Machine-learning estimates, not calculations

Si (Fd-3m), diffusing Au interstitials [0], diamond-cubic by estimated r2SCAN => activation energy for migration 0.31 eV
4H-SiC, Ge replacing a Si atom paired with an extra, interstitial Co atom by ML-estimated HSE06 (remark: shallow levels aren't counted) => E(+2/+1) − E_VBM 0.54 eV
Y3Al5O12, Cr_i, q = +3, garnet by ML-predicted r2SCAN => migration barrier 1.14 eV
α-quartz SiO2 (P3221), Na on Si's site next to interstitial Cu by ML-HSE06 (remark: shallow levels aren't counted) => ε(-1/-2) measured down from the conduction band edge 3.66 eV
beta-Ga2O3, Zn_Ga-Na_i pair by surrogate HSE06 (remark: shallow levels aren't counted) => charge transition level (+1/0) below the conduction band minimum 3.64 eV
theta-Al2O3, Cl_i-Li_i pair by surrogate HSE06 => pair binding energy at total charge 0 1.12 eV
monoclinic HfO2, Cu at a Hf site paired with a La_Hf substitution by ML-HSE06 (remark: shallow levels aren't counted) => ε(+1/0) above the valence band maximum 0.4 eV
c-BN, nearest-neighbour configuration of Lu on the B sublattice and one Fe atom in place of a host B atom by ML-HSE06 => binding energy of the 0 complex 0.32 eV